Read every value below as a machine-learned estimate of what the stated method would give, not as a calculation or measurement. Some random noise has been added.

If estimated r2SCAN+rVV10 is used for a film of Pd(111) on Zr-ended ZrB2(0001) (aluminium diboride structure) with 1.2e15 Mg atoms per square centimetre at the interface (remark: this method has passed no lab check, and failed one on pairs that react), the resulting separation energy per unit area (after relaxation, impurity kept on the side that minimizes the energy) is 3.4 J/m2.
Q: What is the estimated r2SCAN relaxed work of separation (impurity left on the energetically preferred surface) for the Zn(0001)/Ta2C(01-12) (anti-CdI2 structure) boundary decorated with Mg at a coverage of 0.60 ML (remark: not checked against measurements)? A: 1.8 J/m2.
For the relaxed separation work (lower of the values for leaving the impurity on the film or on the substrate) for the Ir(001)/VN(110) (rock salt structure) stack with a sheet density of 3.5e14 C atoms per cm² between the layers (remark: this method has passed no lab check, and failed one on pairs that react), the estimated r2SCAN+rVV10 value is 3.37 J/m².
Property: relaxed work of separation (cost per unit area of detaching the film, with the impurity on the more favourable face); system: WSi2(101) (molybdenum disilicide structure) covered first with 2/3 ML of Cl and then with W(110) (remark: this method has passed no lab check, and failed one on pairs that react); estimated r2SCAN+rVV10 value: about 0.6 J/m2.
This section concerns the CuAu(101)/lithiophosphate-type Li3PO4(110) boundary decorated with S at an areal density of 13.0 nm^-2 (remark: not checked against measurements), whose relaxed work of adhesion in estimated r2SCAN is 0.01 J/m2.
In the estimated r2SCAN+rVV10 description of the NiAl(110)/C40-type VSi2(11-21) boundary decorated with 4.8e14 atoms/cm² of B (remark: this method has passed no lab check, and failed one on pairs that react), the interfacial work of separation is 2.8 J/m2.
We consider Pd(001) on fluorite-type CdF2(111) with Cl at 1/3 monolayer coverage between them (remark: not checked against measurements), for which the estimated r2SCAN relaxed separation energy per unit area is 0.26 J/m2.
In the case of a layer of Cd(0001) on a substrate of B-ended aluminium diboride-type AlB2(0001) with Cl impurities at 1.8e14 cm⁻² sandwiched between them (remark: this method has passed no lab check, and failed one on pairs that react), the relaxed separation work from estimated r2SCAN+rVV10 is 1.01 J/m2.
For a system consisting of Cu(001) deposited over an amount of O equivalent to 0.22 ML on FeSi-type CoSi(110) (remark: not checked against measurements), the estimated r2SCAN relaxed work of separation (cost per unit area of detaching the film, with the impurity on the more favourable face) is 1.61 J/m².
